Neural-network predictions for real and hypothetical materials (not simulated directly).

Crystal & Symmetry & System & Theory & Remark & Result \\
\hline
Sn2HfO6(111) & Pbcn & - & ML-DFT-r2SCAN & - & ionization energy 7.07 eV \\
AlAs0.375Sb0.625/AlAs0.5P0.5 heterojunction (substrate: In0.35Ga0.65As(001)) & - & - & ML-HSE06 with spin–orbit coupling & this method failed a lab check & hole barrier from the first layer into the second 0.82 eV \\
CoMo4S8 & P3m1 & Mo and Co on each other's sites, charge: 0 & ML-DFT-r2SCAN & - & energy to exchange two nearby atoms 2.82 eV \\
CdCu2F11 & Iba2 & - & ML-r²SCAN+U+rVV10 & - & hole mass 6.9 m_e \\
Ga2Te5 bilayer & - & - & ML-r²SCAN+rVV10 & this method failed a lab check & work of separation 0.280 J/m² \\
Y3Ti3V2BiO18 & P-1 & - & ML-r²SCAN and r²SCAN+rVV10 & - & static dielectric constant 21.8 \\
strontium dialuminate (SrAl4O7) & P6_3/m & (0001) surface plane, from the bulk band edges & ML-r²SCAN+U & - & ionization energy 5.21 eV \\
Ba3Ag4Zn2 & C2/m & - & ML-DFT-r2SCAN & - & estimated band gap 0.00 eV \\